* Ca2SnBr6 (P-31m): ML-r2SCAN+rVV10 heat of formation -1.80 eV atom⁻¹
* PbRhLa (C2/m, No. 12): ML-DFT-r2SCAN heat of formation -0.76 eV atom⁻¹
* NpRb2Cl6 (Fm-3m, No. 225): ML-r2SCAN+rVV10 heat of formation -2.32 eV atom⁻¹
* Pt4PdCo (P4/mmm, No. 123): ML-DFT-r2SCAN heat of formation -0.09 eV atom⁻¹
* GaMoO2 (P2/m): ML-r2SCAN+rVV10 heat of formation -1.60 eV atom⁻¹
* Al16InCu8Ag7S32 (Cm, No. 8): ML-r2SCANh heat of formation -0.94 eV atom⁻¹
* ZnIn4Se5 (P-3m1): ML-r2SCAN+rVV10 heat of formation -0.63 eV atom⁻¹
* AlW3V2 (C2/m, No. 12): ML-DFT-r2SCAN heat of formation -0.08 eV atom⁻¹
* Zr6CdTl (I4/mmm): ML-DFT-r2SCAN heat of formation -0.10 eV atom⁻¹
* SnCd3Ir (C2/m, No. 12): ML-DFT-r2SCAN heat of formation -0.06 eV atom⁻¹
* In2AuPt (P-3m1, No. 164): ML-DFT-r2SCAN heat of formation -0.47 eV atom⁻¹
* PtTeO4 (Cmmm, No. 65): ML-r2SCAN+U heat of formation -0.77 eV atom⁻¹